Provenance: each value below was estimated by a machine-learned model emulating the named method, and none was calculated or measured. Some random noise has been added.

In the case of the Na_Si substitutional defect adjacent to substitutional Cr on the Si site in 3C-SiC (remark: all defects neutral), the pairwise binding energy from ML-predicted HSE06 is 1.4 eV.
The relaxed work of adhesion obtained with ML-predicted r2SCAN+rVV10 for NiAl(110) deposited over N at a coverage of 1/4 ML on Al-ended 211 MAX-type Ti2AlC(0001) (remark: this method has passed no lab check, and failed one on pairs that react) is 1.9 J/m².
We report the ML-predicted HSE06 interstitial detachment energy (cost of moving the added interstitial far from the cluster, all species neutral) for Si containing the Mn_i defect attached to a single Be2V defect as 2.0 eV.
The interfacial segregation energy (energy at the preferred interface site, taking the semiconductor interior as zero) obtained with ML-predicted r2SCAN for the AuCu3 (relaxed from COD 9013496)/SiGe(001) interface with substitutional Ga (remark: an idealized interface) is -0.20 eV.
Q: What is the ML-predicted r2SCAN relaxed interfacial work of separation for Pd(111) on α-cristobalite-type SiO2(101) with 9.8e14 F atoms per square centimetre where the two meet (remark: not checked against measurements)? A: 0.8 J/m².
Based on ML-predicted r2SCAN, the interface segregation energy (lowest-energy interface site minus semiconductor bulk site) for one Al atom in an interstitial position at the plane of contact between ZrSi and Si(110) (remark: an idealized interface) is estimated at about -1.9 eV.
The defect-defect binding energy obtained with ML-predicted HSE06 for monolayer WSe2 with an extra O atom on the monolayer sitting right next to Ru substituting for W (remark: all defects neutral) is about 1.0 eV.
What does ML-predicted HSE06 give for the defect binding energy (pair and separate parts all uncharged, positive means bound) of zinc-blende GaSb containing a single C atom replacing Sb and Te on the Sb sublattice as nearest neighbours? 1.0 eV.
Within ML-predicted r2SCAN+rVV10, the work of separation after relaxation for the In(101)/δ-MoN-type MoN(0001) interface with Cl at 6.2 atoms per nm² (remark: this method has passed no lab check, and failed one on pairs that react) comes to about 1.2 J/m2.
